Estimated by a model fitted to DFT

According to surrogate r²SCAN+rVV10, ZrSi(001) on top of MgTiO₃(011̄2) (remark: this method failed a lab check: work of separation) has a work of separation of 2.02 J/m². According to surrogate r²SCAN+rVV10, Nb₂GaC(101̄0) on top of Pd(100) has a work of separation of 3.25 J/m². At the surrogate r²SCAN+rVV10 level, hexagonal YSi₂(101̄0) on top of AgInO₂(011̄2) (remark: this method failed a lab check: work of separation) shows a work of separation of 1.61 J/m². According to surrogate r²SCAN+rVV10, SrHg(110) on top of TaB(001) has a work of separation of 1.97 J/m². At the surrogate r²SCAN+rVV10 level, ZrSe₃(001) on top of CaNb₂O₆(010) shows a work of separation of 0.33 J/m². According to surrogate r²SCAN+rVV10, Ibam Na3AgO2(110) on F-43m InP(100) has a work of separation of 1.27 J/m². According to surrogate r²SCAN+rVV10, Ni(111) on a KMgF₃(110) substrate (remark: this method failed a lab check: a work of adhesion's change between two substrates) has a work of separation of 0.57 J/m². According to surrogate r²SCAN+rVV10, Nb₂AlC(101̄0) on top of W₂B(101) has a work of separation of 3.34 J/m². According to surrogate r²SCAN+rVV10, MoSi₂(101) on top of Co₂FeAl(100) has a work of separation of 4.45 J/m². According to surrogate r²SCAN+rVV10, Bi₃Se₄(0001) on top of TiGa₃(001) has a work of separation of 1.75 J/m². According to surrogate r²SCAN+rVV10, CaS(100) on top of hexagonal MoS₂(0001) has a work of separation of 0.35 J/m². According to surrogate r²SCAN+rVV10, Pm-3m VTc(100) on I4/mmm ZrAl3(001) has a work of separation of 4.77 J/m². At the surrogate r²SCAN+rVV10 level, Fm-3m PtIn2(111) on Fm-3m Al(110) shows a work of separation of 1.87 J/m². At the surrogate r²SCAN+rVV10 level, Pb(001) on a B-terminated Ta₂B(001) substrate (remark: this method has passed no lab check, and failed one on pairs that react) shows a work of separation of 1.8 J/m². At the surrogate r²SCAN+rVV10 level, P63/mmc Dy(10-10) on Fd-3m LiGa(111) shows a work of separation of 1.71 J/m². At the surrogate r²SCAN+rVV10 level, Pt(001) on an YB₆(111) substrate (remark: this method has passed no lab check, and failed one on pairs that react) shows a work of separation of 3.63 J/m². According to surrogate r²SCAN+rVV10, Pd₃Sn(100) on top of V₃B₄(110) has a work of separation of 3.71 J/m². According to surrogate r²SCAN+rVV10, R-3m PdCoO2(01-15) on P63/mmc MnTe(0001) (remark: this method failed a lab check: work of separation) has a work of separation of 1.47 J/m². According to surrogate r²SCAN+rVV10, YbSi₂(112̄0) on top of ErMg(100) has a work of separation of 2.45 J/m². At the surrogate r²SCAN+rVV10 level, ZnSe(100) on top of KMgF₃(110) shows a work of separation of 0.46 J/m². At the surrogate r²SCAN+rVV10 level, KErTe₂(101̄4) on top of CdTe(110) shows a work of separation of 0.46 J/m². At the surrogate r²SCAN+rVV10 level, ZrGe(010) on top of cubic GeTe(110) (remark: this method failed a lab check: work of separation) shows a work of separation of 1.62 J/m². According to surrogate r²SCAN+rVV10, ScPt(111) on top of BaCu₂S₂(101) (remark: this method failed a lab check: work of separation) has a work of separation of 1.68 J/m². At the surrogate r²SCAN+rVV10 level, FeNi(001) on top of HfSiO₄(101) (remark: this method failed a lab check: work of separation) shows a work of separation of 1.62 J/m². At the surrogate r²SCAN+rVV10 level, P63/mcm Y5Ge3(0001) on P-3m1 Ti2O(10-10) shows a work of separation of 2.97 J/m². According to surrogate r²SCAN+rVV10, P63/mmc TiSe(10-10) on P63/mmc Hf2S(10-12) has a work of separation of 2.69 J/m². At the surrogate r²SCAN+rVV10 level, I41/a CaWO4(001) on I4/mmm CaO2(001) shows a work of separation of 0.49 J/m². According to surrogate r²SCAN+rVV10, Fd-3m LuRh2(100) on Fd-3m Si(100) (remark: this method failed a lab check: work of separation) has a work of separation of 4.73 J/m². According to surrogate r²SCAN+rVV10, TlErS₂(0001) on top of La₃TaO₇(110) has a work of separation of 0.57 J/m². At the surrogate r²SCAN+rVV10 level, P3221 SiO2(01-11) on Pm-3m CsAu(110) shows a work of separation of 1.1 J/m². According to surrogate r²SCAN+rVV10, YbHg(100) on top of Sb(0001) has a work of separation of 1.5 J/m². According to surrogate r²SCAN+rVV10, P63/mmc Mg(10-11) on Pnnm InS(010) (remark: this method failed a lab check: work of separation) has a work of separation of 1.73 J/m².